Compound, Symmetry, System, Method, Remark, Transition level above valence band (0/-1) [eV]
K2Ag4Se3, "C2/m, No. 12", selenium on the potassium site (SeK), ML-DD-RSH-CAM, further charges may be stable, 0.3